Estimated by a model fitted to DFT

zinc oxide (ZnO), Cu_Zn–Nᵢ by ML-estimated HSE06 (remark: shallow levels aren't counted) -> transition level ε(+2/+1) measured down from the CBM 1.96 eV
sapphire (alumina), C_Al–Na_Al by surrogate HSE06 (remark: shallow levels aren't counted) -> transition level ε(0/-1) measured down from the CBM 6.63 eV
gallium arsenide (GaAs), Nb_Ga–Liᵢ by ML-predicted HSE06 (remark: shallow levels aren't counted) -> transition level ε(+3/+2) measured down from the CBM 1.24 eV
monoclinic hafnium oxide (space group P2₁/c, #14), S_O–Beᵢ by ML-estimated HSE06 (remark: shallow levels aren't counted) -> transition level ε(+6/+4) measured down from the CBM 4.6 eV
gallium nitride (GaN), Crᵢ–Crᵢ by ML-estimated HSE06 (remark: shallow levels aren't counted) -> transition level ε(+2/+1) measured down from the CBM 1.06 eV
cubic diamond (carbon), Be_C–Te_C by ML-HSE06 (remark: shallow levels aren't counted) -> transition level ε(+1/0) measured down from the CBM 3.73 eV
anatase titanium dioxide (space group I4₁/amd, #141), Beᵢ–Beᵢ by ML-estimated HSE06 (remark: shallow levels aren't counted) -> transition level ε(+4/+2) measured down from the CBM 0.02 eV
germanium (Ge), interstitial vanadium atom next to an interstitial vanadium atom by ML-predicted HSE06 (remark: shallow levels aren't counted) -> transition level ε(+2/+1) measured down from the CBM 0.48 eV